Estimates, from a fitted model

For each compound: ML-estimated resistivity [μΩ cm]; ML-estimated melting point [K]; ML-estimated Debye temperature Θ_D [K]; ML-estimated highest zone-center phonon frequency [meV]
SbPd12 [I4/mmm] 21.8 1547 249 25.0
Cs(ReO3)2 153 1486 306 100
TaGe5Rh 84 1279 359 34.7
Ca3Na4Ge4 94 1154 298 32.2
Ru3Pb 62 1629 253 25.5
EuSiBi 277 1274 188 41.2
Nb0.87Ti0.13 34.5 2319 269 28.0
GaCoGe 47.3 1063 397 35.8
Ir0.3Rh0.7 5.5 2231 468 28.9
AlCo2B2 59 1596 684 97.8
orthorhombic PdP [Pnma] 52 1162 301 52.2
K(PdSe)2 159 1050 186 28.8
hexagonal ErRuTl [P-62m] 72 1412 203 26.5
TiHfCoC 52 2052 413 78.4
BaCa3N 51 1095 205 36.9
CsNi2As2 82 1260 194 35.2
PrOs4Ga12 149 1474 307 35.1
BaFeCoAs2 123 1432 294 34.5
Y3Ni2H8 45.5 1285 488 173
YZn2Rh2C 55 1492 321 76.6
Au2Al 20.5 1101 211 29.4
Ca3Ir4Ru13 44.4 1950 342 34.6
PrFe3 138 1401 268 34.6
Gd2Fe3Si5 193 1704 437 54.8
TbOsS 173 2130 271 43.2
CaCo4Sb2 207 1365 277 34.8
SrLiGe 102 1291 284 42.5
Mo5Sc8 68 1620 288 33.6
V2CoC 42.2 1889 555 82.5
HfMn6Ge6 137 1491 474 41.2
Mg0.2Sc0.8 [P63/mmc] 73 1429 353 30.6
Ce15PrNi2B14C16 122 1975 386 141